{"compound": "Al3 Ga1 Li4 O8", "space_group": "R-3m", "method": "ML-r2SCAN", "static dielectric constant": 12.3}
{"compound": "iridium(III) bromide", "space_group": "R-3", "method": "ML-r2SCAN+U+rVV10 and HSE06", "static dielectric constant": 5.67}
{"compound": "As2 Cs2 Pt1", "space_group": "Cmcm", "method": "ML-r2SCAN and r2SCAN+rVV10", "static dielectric constant": 11.3}
{"compound": "Ca2 Hf3 O8", "space_group": "C2/m", "method": "ML-r2SCAN", "static dielectric constant": 14.8}
{"compound": "Na1 Nb1 Nd2 O6", "space_group": "P21/c", "method": "ML-r2SCAN and HSE06", "static dielectric constant": 22.3}
{"compound": "Ca2 Ge15 Mg4 O36", "space_group": "P63mc", "method": "ML-r2SCAN", "static dielectric constant": 12.0}
{"compound": "As1 Ga10 S38 Sc7 Sr14", "space_group": "Cmc21", "method": "ML-r2SCAN and PBEsol+U", "static dielectric constant": 14.8}
{"compound": "Sc2SiO5", "space_group": "Pnma", "method": "ML-r2SCAN", "static dielectric constant": 14.4}